This document contains no calculations or measurements, only machine-learned estimates of what each named method would give. Some random noise has been added.

The estimated r2SCAN prediction for the minimum segregation energy (interface minus semiconductor interior, at the most favourable site) of substitutional arsenic on the Ge site at an interface site in the ZrSi$_{2}$/Ge(111) stack (remark: an idealized interface) is about -1.5 eV.
The estimated r2SCAN segregation energy per dopant atom for the chlorine interstitial at an interface site in the Os/Si(001) stack (remark: an idealized interface) is about -3.5 eV.
[estimated r2SCAN] The segregation energy (minimum dopant energy over interface sites minus its energy within the semiconductor) for W on Si(001) with zinc at a site normally held by Si at the interface (remark: an idealized interface) is -1.42 eV.
Applied to substitutional zinc on the Si site at the interface of NbAu$_{2}$ on Si(111) (remark: an idealized interface), estimated r2SCAN gives the segregation energy per dopant atom as about -1.3 eV.
Note on interstitial oxygen at the interface of Na on Ge(110) (remark: an idealized interface): bulk-to-interface transfer energy (dopant energy at the best interface site minus that in the semiconductor) with estimated r2SCAN is -2.3 eV.
In this work, the bulk-to-interface transfer energy (dopant energy at the best interface site minus that in the semiconductor) for selenium at a site normally held by Si at the buried interface of Ca-covered SiGe(001) (remark: an idealized interface) at the estimated r2SCAN level is about -3.09 eV.
Here the interfacial dopant segregation energy for interstitial palladium at the interface of Ge(001) with an overlayer of TaPd$_{3}$ (relaxed from COD 1523443) (remark: an idealized interface) is given by estimated r2SCAN as -1.3 eV.
Checked the estimated r2SCAN interface segregation energy (referenced to the dopant inside the semiconductor, negative if the best interface site attracts it) for a single tellurium atom replacing Ge at the Ge(111) face beneath a layer of TaSi$_{2}$ (CrSi2 type) (remark: an idealized interface) and got about -2.0 eV.
For the interfacial segregation energy for an interstitial boron atom where La (fcc) meets Si(110) (remark: an idealized interface), the estimated r2SCAN value is -3.2 eV.
The value we adopt for the estimated r2SCAN interface segregation energy (referenced to the dopant inside the semiconductor, negative if the best interface site attracts it) of a single silver interstitial in the interfacial region of CaAl$_{2}$/Si(001) (remark: an idealized interface) is -2.7 eV.
For an extra sodium atom between lattice sites at an interface site in the CuTe/Si(001) stack (remark: an idealized interface), we find the estimated r2SCAN segregation energy (energy change on moving the dopant from inside the semiconductor to its most stable interface site) to be about -3.25 eV.
For the tin-on-Ge substitution in the interfacial region of IrGe/Ge(110) (remark: an idealized interface), the dopant segregation energy (positive if the dopant prefers the semiconductor interior to every interface site) expected from estimated r2SCAN is about -0.3 eV.
For the interfacial segregation energy (energy at the preferred interface site, taking the semiconductor interior as zero) for an interstitial carbon atom at the interface of ZrGe on Si(001) (remark: an idealized interface), the estimated r2SCAN value is -3.15 eV.
